Estimates, from a fitted model

The tabulated ML-estimated C11 of Zn₀.₉₄Pd₀.₀₆ is 93 GPa.
The tabulated ML-estimated Debye temperature θ_D of Fe₂.₄₂₈₈Al₀.₂₁₁₂GeTe₂ is 262 K.
The tabulated ML-estimated band-gap energy of Cs₃Bi₀.₅Sb₁.₅Br₉ is 2.35 eV.
The tabulated ML-estimated bulk modulus B of NiN₂ is 489 GPa.
The tabulated ML-estimated smallest direct gap of NaSc(BrO3)4 is 4.88 electron-volts.
The tabulated ML-estimated lattice thermal conductivity of GeRb₄Sb₆ is 0.312 W m⁻¹ K⁻¹.
The tabulated ML-estimated formation enthalpy of ordered Mo₀.₅W₀.₅O₃ is -2.12 eV/atom.
The tabulated ML-estimated band-gap energy of KNa₁₁V₄O₁₆ is 3.64 eV.